Machine-learning estimates.

Calculations on amorphous Sb87Ta8Sc5 oxide with ML-DFT-HSE06 (remark: a learned potential made the glass) yield an estimated bandgap with tail states of 3.6 eV.
Calculations on amorphous Si67Tb18Al11Y4 oxide with ML-DFT-HSE06 (remark: a learned potential made the glass) yield an estimated bandgap with tail states of 5.8 eV.
With ML-DFT-r2SCAN, we obtain for the Ba3Tl–ZrO2 interface (remark: a learned potential made the glass) a rigid work of separation of 2.7 J/m².
With ML-r²SCAN+rVV10, we obtain for the (0 1 0) facet of Sr5V6O18 (Pc) a surface formation energy of 1.1 J/m².